Rough figures, taken from calculations and perturbed at random.

For the V_{O}-N_{O} associate in hafnia (Pca21, No. 29) (remark: N_O–v_O(+5) may not be converged; a level of N_O–v_O may be missing), the approximate hybrid DFT (HSE06) metastable (+5/+4) thermodynamic transition level below the conduction band edge is 4.2 eV.
For a system consisting of a largely disordered Al3Ru electrode on HfO2, with 2 O/nm² at the interface (remark: a learned potential made the glass), the approximate DFT (r2SCAN) work of adhesion W_ad for rigid separation is 3.16 J m⁻².
For V_{S}-mediated Cl_{S} diffusion in bulk 2H-tungsten disulphide (q=+1) (remark: At the highest saddle the closed shell isn't the lowest electronic state), the upper-bound estimate of the three-dimensional migration energy barrier expected from approximate DFT (r2SCAN) is about 5.93 eV.
If you need the pair binding energy (neutral pair from neutral constituents, energy cost of separating the pair) for B on Si's site next to P on Si's site in 4H-SiC (P63mc), approximate hybrid DFT (HSE06) gives 3.61 eV.
If you need the electron barrier height shift for B for Si in plane 3 (site 1, with 4 Si as neighbours) at a contact of amorphous Ti0.50Si0.50 on Si, sample 10, approximate HSE06 + SOC gives about 0.8 eV.
As for Si0.625Ge0.375/Ge on Si0.25Ge0.75(001), the hole barrier from Si0.625Ge0.375 into Ge with approximate HSE06 + SOC comes out at -0.5 eV.
Approximate DFT (r2SCAN) segregation energy from bulk Si for C in place of Ge or Si at the interface of Si0.5Ge0.5 on Si(110) (1.19×10¹⁴ per cm²) (remark: the alloy is an ordered stand-in): about -0.1 eV.
For reference, the approximate hybrid DFT (HSE06) pair binding energy (neutral pair from neutral constituents, energy cost of separating the pair) for N on O's site next to W on Hf's site in HfZrO4 (Pc, an ordered alloy) (remark: a level of N_O–W_Hf may be missing) is about 2.9 eV.
If approximate DFT (r2SCAN) is used for substitutional Bi on the As site at the In0.25Ga0.75As/GaAs(001) interface (2D concentration of 1.56×10¹⁴ atoms per cm²), the resulting ΔE_seg (GaAs bulk → interface) is about 0.04 eV.
Evaluating the highest saddle-point energy for solute jumps for V_{Si}-mediated N_{Si} diffusion in 4H-silicon carbide (q=-2, unpaired electrons: 1) with approximate hybrid DFT (HSE06) gives about 4.63 eV.
Next is the Li_{Ga}-Li_{Ga} associate in β-gallium(III) oxide (remark: Li_Ga–Li_Ga(-4) may not be converged), where approximate DFT (r2SCAN) puts the lowest energy found relative to the nearest-neighbour configuration for defects 4.34 Å apart in charge state -4 at 0.02 eV.
